Values estimated by a neural network for real and hypothetical materials.

Li1 Np3 O12 Rb4 (space group I4/m); ML-r²SCAN+U; V/N: 16.1 Å3/atom
VNiP (space group Pnma); ML-r2SCAN meta-GGA; ħω_p (max): 1.43 eV
Ba1 In8 Mg8 Y1 (space group Pccm); ML-r2SCAN meta-GGA; total density of states (TDOS) at EF: 0.365 per eV per atom
Ga1 Ni2 Rh1 (space group Pnma); ML-r2SCAN meta-GGA; ħω_p (max): 3.61 eV
K1 Sb1 Te2 (space group I-43m), T/K = 300; ML-r²SCAN+rVV10; Γ_4ph as a percentage of Γ_total for heat-carrying phonons: 10.7
Mo1 Ti5 V6 (space group Cmmm); ML-r2SCAN meta-GGA; V/N: 15.1 Å3/atom
Al2 O10 Ta1 V3 (space group Cmcm); ML-r2SCAN meta-GGA; Js: 0.003 T
Mg3 Ni2 Y2 (space group Cmmm); ML-r2SCAN meta-GGA; volume-specific absorption cross-section σ_abs/V of a small sphere in H₂O (700–1350 nm): 4.52 μm²/μm³
B7 C3 Fe1 Li3 (space group Pbam); ML-r2SCAN meta-GGA; minimum plasma frequency: 0.70 eV
La3V2Co4Ag3Sb3 (space group P63/mmc); ML-r2SCAN meta-GGA; ħω_p (intraband, unscreened): 1.91 eV
Ba4 O12 Pa1 Ru3 (space group Cm); ML-r2SCAN meta-GGA; elastic constant C11: 192 GPa
Ti4Co8Zn3Si (space group I4/mmm); ML-r2SCAN meta-GGA; E(lowest non-FM order) − E(FM): -20 meV per magnetic atom